## ZnBe₂S₃ [#36]
ML-DFT (r2SCAN) results
size of hydrostatic d: 0.2 pC/N

## BaCaZnS₂F₂ [#119]
ML-r²SCAN+rVV10 and r²SCAN results
size of hydrostatic d: 0.3 pC/N

## K(H₃PO₄)(HSO₄) [#4]
ML-r²SCAN+rVV10 and r²SCAN results
size of hydrostatic d: 6.3 pC/N

## Ni2ScNbO6 [R3]
ML-r²SCAN+U and HSE06 results
size of hydrostatic d: 4.5 pC/N

## AgCd₂GaSe₄ [#121]
ML-r²SCAN+rVV10 and r²SCAN results
size of hydrostatic d: 0.0 pC/N

## Pb₃BiAuS₅ [#8]
ML-DFT (r2SCAN) results
size of hydrostatic d: 19.3 pC/N

## In₇SnIrO₈ [#216]
ML-DFT (r2SCAN) results
size of hydrostatic d: 0.0 pC/N

## RbB2Sb3Se4O19 [Cc]
ML-DFT (r2SCAN) results
size of hydrostatic d: 3.2 pC/N

## As₂Se₂S [#160]
ML-r²SCAN+rVV10 and r²SCAN results
size of hydrostatic d: 11.6 pC/N

## Sn₃GeMo₄O₁₆ [#6]
ML-DFT (r2SCAN) results
size of hydrostatic d: 14.2 pC/N

## Ba2CuGe2O7 [P-421m]
ML-r²SCAN and HSE06 results
size of hydrostatic d: 0.0 pC/N

## Ga7AlP8 [F-43m]
ML-r²SCAN+rVV10 and r²SCAN results
size of hydrostatic d: 0.0 pC/N